Values estimated by a neural network for possibly hypothetical materials:

[ML-r2SCAN+D3] amorphous germanium-antimony-selenium-sulfur (10 at.% Ge, 7 at.% Sb, 68 at.% Se and 15 at.% S) (remark: a learned potential made the glass): formation energy = -0.03 eV/atom